# Approximate values from a learned model for known or invented materials (not first-principles results)

ML-DFT (r2SCAN) run on Si0.67Al0.22Y0.05La0.06O1.675N0.107 glass (remark: a learned potential made the glass) finished: predicted band gap including tail states = 3.94 eV
ML-DFT (r2SCAN) run on Mn2Si (101) (Pnma, #62) finished: surface energy = 1.73 J m-2
ML-DFT (r2SCAN) run on TmZnIn (P63/mmc) finished: shear modulus of elasticity = 51 GPa
an ML model of the study of a defect (r²SCAN+rVV10, against HSE06's band edges) run on Nd3NSe3 (Pnma, #62), point defect As_Se (remark: further charges may be stable) finished: defect formation energy (DFE) with EF at the center of the band gap, under defect-favoring growth conditions = 1.21 eV